Learned estimates of DFT results for possibly hypothetical materials:

Compound; Symmetry; Functional; Result
CuAu (101)/WO3 (−101) (monoclinic tungsten trioxide type); -; ML-r2SCAN+rVV10 with HSE06 band edges; n-type Schottky barrier height 0.1 eV
LiY2AgTe4; No. 10; ML-DFT-r2SCAN; ion-clamped dielectric constant (r²SCAN) 9